# Predictions of a model fitted to DFT for possibly hypothetical materials (not simulated directly)

a-Si55Sb39In6 was studied in ML-r2SCAN+rVV10 (remark: a learned potential made the glass), where its Young's modulus equals 59 GPa.
a (101)-oriented Cr2Zn5V3 surface (space group P4/mmm) was studied in ML-RPBE, where its E_ad of C using RPBE equals 1.6 eV.
a-Si0.77B0.15Al0.05Zr0.03O0.95N0.63 was studied in ML-r2SCAN+rVV10 (remark: a learned potential made the glass), where its mass density ρ_m equals 2.6 g/cm^3.
MoNiAg6 (space group I4/mmm) was studied in ML-r²SCAN, where its predicted VBM–CBM gap equals 0.0 eV.
Within ML-r2SCAN with HSE06 band edges, Ni2Si on AlN(000-1) (remark: this method failed a lab check) is found to have an n-type Schottky barrier height of 2.6 eV.
Within ML-r²SCAN, Ce2N2S (space group P63/mmc) is found to have a m_e* of 8 m_0.
Li2YScTe4 (space group P21) was studied in ML-r2SCAN+rVV10, where its predicted VBM–CBM gap equals 1.0 eV.
Within ML-r²SCAN, CuPdSr (space group Pnma) is found to have a heat of formation of -0.3 eV/atom.